# ML estimates

ML-r²SCAN shifted to the HSE06 gap predicts that monoclinic CsNa2POS3 (Cm, #8) has an Abbe's number of 28.2.